Estimated by a model fitted to DFT

- 2H-MoS2 (P63/mmc), As on S's site next to Nb on Mo's site: ML-hybrid DFT (HSE06) complex binding energy for ($\mathrm{As_{S}}$-$\mathrm{Nb_{Mo}}$)$^{2-}$ from $\mathrm{As_{S}}^{-}$ + $\mathrm{Nb_{Mo}}^{-}$ (positive if bound) -0.69 eV
- α-quartz silica (P3$_2$21), nearest-neighbor $\mathrm{Cu_{i}}$–$\mathrm{Na_{i}}$ pair: surrogate hybrid DFT (HSE06) complex binding energy for ($\mathrm{Cu_{i}}$-$\mathrm{Na_{i}}$)$^{3+}$ from $\mathrm{Cu_{i}}^{2+}$ + $\mathrm{Na_{i}}^{+}$ (positive if bound) -1.44 eV